| Formula | Symmetry | Functional | Ideal solar cell efficiency η (thickness L = 0.5 μm, direct absorption) [%] |
|---|---|---|---|
| Ba₂NdRbO₆ (barium neodymium rubidium oxide) | #12 | ML-r²SCAN shifted to the HSE06 gap | 0.0 |
| Ga₂CrWO₈ (gallium chromium tungsten oxide) | #65 | ML-r²SCAN+U shifted to the HSE06 gap | 14.4 |
| KXe2O2F10 | C2/c | ML-r²SCAN+rVV10 shifted to the HSE06 gap | 2.3 |
| CaVSbO₆ | #163 | ML-r²SCAN shifted to the HSE06 gap | 1.9 |
| SbBr₃SeO₄F₆ | #2 | ML-r²SCAN+rVV10 shifted to the HSE06 gap | 1.2 |
| Ca₃Ga₂Te₂O₁₂ | #1 | ML-r²SCAN+U shifted to the HSE06 gap | 0.0 |
| MnPoBr6 | P-1 | ML-r²SCAN+U+rVV10 shifted to the HSE06 gap | 6.1 |
| Cs₃RbTc₂O₈ (cesium rubidium technetium oxide) | #14 | ML-r²SCAN shifted to the HSE06 gap | 14.5 |
| C₈H₁₄Bi₄OS | #2 | ML-r²SCAN+rVV10 shifted to the HSE06 gap | 5.9 |
| Fr2SiH5F | I4mm | ML-r²SCAN shifted to the HSE06 gap | 0.0 |
| Cu₃Co₃Ca₂O₁₆ (copper cobalt calcium oxide) | #1 | ML-r²SCAN+U shifted to the HSE06 gap | 25.4 |
| NdRhO3 | Pnma | ML-r²SCAN shifted to the HSE06 gap | 11.2 |
| Cs2Cd2Te3 | P212121 | ML-r²SCAN+rVV10 shifted to the HSE06 gap | 16.7 |
| Na₄AlCr₃O₈ (sodium aluminum chromium oxide) | #10 | ML-r²SCAN+U shifted to the HSE06 gap | 0.0 |
| RaSnMnTe₃ (radium tin manganese telluride) | #121 | ML-r²SCAN+rVV10 shifted to the HSE06 gap | 22.0 |
| C₁₂H₂₁CuIr₂Si | #2 | ML-r²SCAN+rVV10 shifted to the HSE06 gap | 2.5 |
| CsTl₂Sr₂I₇ (cesium thallium strontium iodide) | #139 | ML-r²SCAN shifted to the HSE06 gap + SOC | 2.3 |
| LaCoTeO₆ | #149 | ML-r²SCAN shifted to the HSE06 gap | 0.0 |
| CsNbS₂ (cesium niobium sulfide) | #194 | ML-r²SCAN shifted to the HSE06 gap | 21.2 |
| AuZrF₆ (gold zirconium fluoride) | #139 | ML-r²SCAN shifted to the HSE06 gap | 4.3 |
| RaY₂MnO₅ (radium yttrium manganese oxide) | #140 | ML-r²SCAN shifted to the HSE06 gap | 0.2 |
| Rb₄Mg₃CdRh₄Cl₂₄ | #7 | ML-r²SCAN+rVV10 shifted to the HSE06 gap | 3.7 |
| K₂LiCuH₄ (potassium lithium copper hydride) | #70 | ML-r²SCAN shifted to the HSE06 gap | 1.8 |
| NaSn₂AcS₄ (sodium tin actinium sulfide) | #139 | ML-r²SCAN+rVV10 shifted to the HSE06 gap | 21.5 |